Surrogate-model predictions

ML-r2SCAN+rVV10 predicts that TiSi2(010) [Fddd]/γ-Ni(111) has a work of interfacial separation of 3.9 J m⁻².

ML-r2SCAN+rVV10 gives hexagonal HfB2(10-11)/monoclinic Ga4GeO8(20-1) (remark: this method failed a lab check: work of separation) a work of interfacial separation of 1.2 J m⁻².

ML-r2SCAN+rVV10 predicts that orthorhombic YGe(001)/trigonal Mg4Ta2O9(0001) (remark: this method failed a lab check: work of separation) has a work of interfacial separation of 1 J m⁻².

ML-r2SCAN+rVV10 predicts that tetragonal NbRu(101)/tetragonal Pr2O2Te(101) (remark: this method failed a lab check: work of separation) has a work of interfacial separation of 1.4 J m⁻².

ML-r2SCAN+rVV10 gives Fm-3m Al(111) on R-3m Ba3Nb2O8(0001) (remark: this method failed a lab check: work of separation) a work of interfacial separation of 0.3 J m⁻².

ML-r2SCAN+rVV10 predicts that CsCl-type VTc(110)/tetragonal PbClF(001) (remark: this method failed a lab check: work of separation) has a work of interfacial separation of 1.1 J m⁻².

ML-r2SCAN+rVV10 gives AlB2-type ThNi2(10-11)/tetragonal Hf2Si(211) a work of interfacial separation of 3.5 J m⁻².

ML-r2SCAN+rVV10 gives Os(0001) on LaOBr(001) (matlockite structure) (remark: this method failed a lab check: a work of adhesion's change between two substrates) a work of separation (WoS) of 0.6 J m⁻².

ML-r2SCAN+rVV10 predicts that hexagonal WN(0001)/orthorhombic SrH2(100) (remark: this method failed a lab check: work of separation) has a work of interfacial separation of 2.4 J m⁻².

ML-r2SCAN+rVV10 predicts that TiAl3-type NbGa3(001)/scheelite-type SrZnF4(101) (remark: this method failed a lab check: work of separation) has a work of interfacial separation of 1.1 J m⁻².

ML-r2SCAN+rVV10 gives F-43m SiGe(110) on Pnma Sb2Se3(101) a work of interfacial separation of 0.9 J m⁻².

ML-r2SCAN+rVV10 gives cubic La(111)/CsCl-type PrMg(111) a work of interfacial separation of 1.7 J m⁻².

ML-r2SCAN+rVV10 predicts that monoclinic NbSe3(10-1)/tetragonal CuGaSe2(101) (remark: this method failed a lab check: work of separation) has a work of interfacial separation of 0.3 J m⁻².

ML-r2SCAN+rVV10 predicts that rhombohedral PdCoO2(0001)/chalcopyrite AgAlTe2(101) (remark: this method failed a lab check: work of separation) has a work of interfacial separation of 2.8 J m⁻².

ML-r2SCAN+rVV10 predicts that I4/mmm Bi2O2Te(101) on R-3m YOF(01-12) has a work of interfacial separation of 0.5 J m⁻².

ML-r2SCAN+rVV10 predicts that trigonal SiTe2(0001)/monoclinic PbTi3O7(001) (remark: this method failed a lab check: work of separation) has a work of interfacial separation of 0.4 J m⁻².

ML-r2SCAN+rVV10 gives tetragonal NbP(103)/L12 TmIn3(100) a work of interfacial separation of 2.1 J m⁻².

ML-r2SCAN+rVV10 gives orthorhombic Cu2SnTe3(101)/cubic Laves phase MgCu2(111) a work of interfacial separation of 1.5 J m⁻².

ML-r2SCAN+rVV10 gives orthorhombic Cu2GeTe3(010)/cubic NaBr(110) (remark: this method failed a lab check: work of separation) a work of interfacial separation of 0.5 J m⁻².

ML-r2SCAN+rVV10 gives NaCl-type GdSb(100)/cubic NdSe(100) a work of interfacial separation of 1.6 J m⁻².

ML-r2SCAN+rVV10 gives cubic perovskite KTaO3(110)/orthorhombic RuSb2(110) a work of interfacial separation of 0.6 J m⁻².

ML-r2SCAN+rVV10 gives β-DyH2(111)/CsCl-type HoMg(100) a work of interfacial separation of 1.5 J m⁻².

ML-r2SCAN+rVV10 gives TiB(210) covered by Al(111) (remark: this method has passed no lab check, and failed one on pairs that react) a work of separation (WoS) of 3.4 J m⁻².

ML-r2SCAN+rVV10 predicts that tetragonal MnAl(001)/trigonal Sc2C(0001) has a work of interfacial separation of 2.8 J m⁻².

ML-r2SCAN+rVV10 gives P-6m2 MoP(0001) on I4/mcm CoSn2(100) a work of interfacial separation of 2.9 J m⁻².

ML-r2SCAN+rVV10 gives δ-TaNi3(001)/monoclinic MoO2(100) a work of interfacial separation of 2.2 J m⁻².

ML-r2SCAN+rVV10 gives body-centered cubic Na(110)/cubic Pd3Sn(100) a work of interfacial separation of 1.8 J m⁻².

ML-r2SCAN+rVV10 predicts that B1 ThSe(100)/full-Heusler Co2FeAl(100) has a work of interfacial separation of 3.4 J m⁻².

ML-r2SCAN+rVV10 predicts that tetragonal K2MgH4(001)/orthorhombic Rb2P3(111) has a work of interfacial separation of 0.3 J m⁻².

ML-r2SCAN+rVV10 predicts that tetragonal WB(001)/orthorhombic AuSn4(110) has a work of interfacial separation of 1.9 J m⁻².

ML-r2SCAN+rVV10 gives Fm-3m ScB12(110) on P-3m1 Ta2C(0001) a work of interfacial separation of 5.1 J m⁻².

ML-r2SCAN+rVV10 predicts that cubic PmPo(100)/cubic BaZrO3(100) (remark: this method failed a lab check: work of separation) has a work of interfacial separation of 0.9 J m⁻².